| compound | theory | remark | adhesion energy W_ad (capped at twice the metal's surface energy) [J/m²] |
|---|---|---|---|
| Pb(111)/LiF(110) stack | ML-r²SCAN+rVV10 | this method failed a lab check | 0.31 |